# Learned estimates of DFT results for possibly hypothetical materials

With ML-r2SCAN meta-GGA, we obtain for Ti3TeSe2 in P-6m2 an incompressibility of 100 GPa.